Machine-learning estimates, not calculations

- dimolybdenum nitride (001) (I4_1/amd)/silver(100) (Fm-3m) stack: ML-predicted r2SCAN+rVV10 work of separation 2.41 J/m²
- LuRh2(110) (Fd-3m)/niobium-germanium(110) (Pm-3n) stack: ML-predicted r2SCAN+rVV10 work of separation 5.89 J/m²
- P4/mmm MnAl(001) on I4/mmm ZrAl3(001): ML-predicted r2SCAN+rVV10 work of separation 4.02 J/m²
- Cmc21 Si2N2O(110) on P63mc BeO(0001)A: ML-predicted r2SCAN+rVV10 work of separation 2.42 J/m²
- P63/mmc Ta4AlC3(0001) on I41/a BaAu2O4(110): ML-predicted r2SCAN+rVV10 (remark: this method failed a lab check: work of separation) work of separation 4.41 J/m²
- bismuth(01-12) (R-3m)/dicalcium silicide (100) (Pnma) stack: ML-predicted r2SCAN+rVV10 (remark: this method failed a lab check: work of separation) work of separation 1.07 J/m²
- zirconium monotelluride (10-10) (P-6m2)/terbium arsenide (100) (Fm-3m) stack: ML-predicted r2SCAN+rVV10 work of separation 0.47 J/m²
- Pa-3 CuS2(110) on Fm-3m NbC(100): ML-predicted r2SCAN+rVV10 work of separation 1.14 J/m²
- titanium(0001) (P6_3/mmc)/Nb3Au(111) (Pm-3n) stack: ML-predicted r2SCAN+rVV10 work of separation 4.21 J/m²
- P4/mmm FePd(101) on I4/mmm Gd2BiO2(001): ML-predicted r2SCAN+rVV10 work of separation 2.94 J/m²
- potassium(110) (Im-3m)/Hf3Te2(001) (I4/mmm) stack: ML-predicted r2SCAN+rVV10 work of separation 0.56 J/m²
- Co2MnGe(111) (Fm-3m)/copper zinc silicon sulfide (010) (Pmn2_1) stack: ML-predicted r2SCAN+rVV10 (remark: this method failed a lab check: work of separation) work of separation 1.65 J/m²
- cadmium tin phosphide (110) (I-42d)/barium zinc fluoride (010) (Cmc2_1) stack: ML-predicted r2SCAN+rVV10 work of separation 0.61 J/m²
- ruthenium(0001)/dinickel silicide (210) interface: ML-predicted r2SCAN+rVV10 (remark: this method has passed no lab check, and failed one on pairs that react) work of separation 4.52 J/m²
- Pm-3m HfIr3(100) on Fm-3m Yb(100): ML-predicted r2SCAN+rVV10 work of separation 3.49 J/m²
- palladium monogermanide (101) (Pnma)/barium hydride iodide (001) (P4/nmm) stack: ML-predicted r2SCAN+rVV10 (remark: this method failed a lab check: work of separation) work of separation 0.34 J/m²